# Values estimated by a neural network for possibly hypothetical materials (not simulated directly)

Compound, Symmetry, System, Theory, Remark, Acceptor ionization energy (−/0) [eV]
RbTmO2, #166, Mg-on-Tm substitution (Mg_Tm), ML-r²SCAN with HSE06 band edges, further charges may be stable; 4f levels left out, 1.2
Al2SiO5, #62, O interstitial (O_i), ML-r²SCAN with HSE06 band edges, further charges may be stable, 3.0